## orthorhombic HoMgV4Co2Au2 (Pmma)
ML-DFT (r2SCAN) results
remark: 4f moments left out
d(log moment)/d(log volume): 2.5

## triclinic Cs7BaMg7Cu7Cl42F2 (P-1)
ML-r2SCAN + spin-orbit coupling results
valence-band spin splitting: 0.0 meV

## monoclinic IrO2Be (Cc)
ML-DFT (r2SCAN) results
specific heat cv at 298 K: 0.29 kJ/(kg K)

## Rb2NiOs3O12 (C2)
ML-DFT (r2SCAN) results
magnetic moment per atom: 0.00 μ_B/atom

## tetragonal Na2BeSiSe4 (I-42m), neutral vacancy on the Se sublattice
ML-r2SCAN+rVV10 results
vacancy-induced change in total magnetic moment: 0.00 μ_B

## monoclinic BiTeAs (C2/m)
ML-r2SCAN+rVV10 results
elastic constant C13: 18 GPa

## orthorhombic TiNiIn (Pnma)
ML-DFT (r2SCAN) results
absorptive part of the interband relative permittivity at 1 eV: 33

## MgSeSiO6 (P312)
ML-DD-r2SCANH with spin-orbit coupling results
Eg^dir − Eg (DD-r2SCANH): 0.20 eV